Estimates, from a fitted model

ML-estimated melting temperature T_m [kelvin]
SrH2O2 (space group P-3m1), 1007
CsSnSeN, 969
TaCd2FeO6, 1678
Pd3Sn2Br20, 441
CoGeO, 1323
TlCu2Cl2F, 636
Li3LaCl6, 855
LiNSO, 520